Formula & Symmetry & Theory & Lightness (L*) \\
\hline
tetragonal AlTi$_2$HfC & P4/mmm, no. 123 & ML-r²SCAN & 75.7 \\
orthorhombic Ru$_7$Ca$_3$P$_2$ & Cmmm, no. 65 & ML-r²SCAN & 79.3 \\
orthorhombic RhPtBa$_2$N$_2$ & Pmmm, no. 47 & ML-r²SCAN & 66.7 \\
tetragonal GaCuMn$_2$ & P4/mmm, no. 123 & ML-r²SCAN & 76.4 \\
ScRh3Al2 & P-3m1 & ML-r²SCAN & 74.1 \\
tetragonal Au$_2$CaB$_2$ & P4/nmm, no. 129 & ML-r²SCAN & 81.4 \\
tetragonal Ga$_2$In$_2$Au & P4/mbm, no. 127 & ML-r²SCAN & 92.7 \\
hexagonal RuCrAl$_2$TiMg$_{14}$ & P6$_3$mc, no. 186 & ML-r²SCAN & 86.3 \\
cubic AuNbAgY & F-43m, no. 216 & ML-r²SCAN & 77.3 \\
cubic AuCuMnGe & F-43m, no. 216 & ML-r²SCAN & 80.2 \\
orthorhombic InMg$_2$Y$_2$ & Immm, no. 71 & ML-r²SCAN & 76.3 \\
TiRh2Ni3 & Cmcm & ML-r²SCAN & 84.4 \\
hexagonal SnNb$_6$Sc$_4$C$_6$ & P6$_3$/mmc, no. 194 & ML-r²SCAN & 74.5 \\
Ta6Zn5Pd & P21/m & ML-r²SCAN & 78.5 \\
tetragonal In$_2$ZnCuSr & I-4m2, no. 119 & ML-r²SCAN & 79.5 \\
monoclinic Mn$_3$Y$_4$Te$_8$ & C2/m, no. 12 & ML-r²SCAN & 63.3 \\
monoclinic AuVMg & P2$_1$/c, no. 14 & ML-r²SCAN & 80.8 \\
orthorhombic Zn$_5$Pd$_4$Y$_2$ & Fmmm, no. 69 & ML-r²SCAN & 79.0 \\
tetragonal Cu$_2$Sn$_4$La & P4$_2$/mnm, no. 136 & ML-r²SCAN & 85.6 \\
Zr3Ni4Cu4 & Immm & ML-r²SCAN & 81.8 \\
tetragonal AgZr$_2$Ge$_2$ & P4/mbm, no. 127 & ML-r²SCAN & 75.1 \\
cubic Rh$_2$ZrY & Fm-3m, no. 225 & ML-r²SCAN & 69.8 \\
orthorhombic AuPd$_{10}$Sn$_3$Sr$_5$ & Immm, no. 71 & ML-r²SCAN & 76.1 \\
RhS4 & P21/c & ML-r2SCAN+rVV10 & 65.9 \\
hexagonal Sn$_3$PdZr$_2$ & P6$_3$/mmc, no. 194 & ML-r²SCAN & 77.5 \\
ErPtGe & P4/nmm & ML-r²SCAN & 70.3 \\
hexagonal Ga$_3$Ru$_2$Ca & P6/mmm, no. 191 & ML-r²SCAN & 72.2 \\
tetragonal Sr$_{17}$Ga$_4$AgGe$_3$Ir$_3$Au$_{12}$ & P-4m2, no. 115 & ML-r²SCAN & 75.8 \\
tetragonal Tc$_4$CeB$_4$ & P4$_2$/nmc, no. 137 & ML-r²SCAN & 79.7 \\
CoAu3Sc6 & P3m1 & ML-r²SCAN & 74.5 \\
orthorhombic GaCa$_2$Sr & Pnma, no. 62 & ML-r²SCAN & 81.0 \\
orthorhombic Sn$_2$Pd & Pnnm, no. 58 & ML-r2SCAN+rVV10 & 81.8 \\